ML estimates for materials that may not exist (not simulated directly)

Crystal; Space group; System; Functional; Result
(001) Be3Fe28Ge5 surface; Cm; -; ML-RPBE; E_ads of OH (RPBE) -0.65 eV
(10-12) BiN surface; P-3m1; -; ML-RPBE; RPBE adsorption energy of H -0.03 eV
(01-11) Fe3Pt6V2 surface; P-3m1; -; ML-RPBE; RPBE adsorption energy of O -1.00 eV
Cu5Zn; P-62m; (0001) surface; an ML model of the study of adsorption in HSE06 (starting from r2SCAN+rVV10's structures); HSE06 adsorption energy of S -1.15 eV